formula  space group  method  remark  result
Hf6TiIrO16  P-42m  ML-DFT-r2SCAN  -  static k value 42.8
amorphous Sn–Mg–In–O (26.7 at.% Sn, 5 at.% Mg, 3.9 at.% In and 64.3 at.% O)  -  ML-r²SCAN+rVV10  a learned potential made the glass  density 6.30 g cm⁻³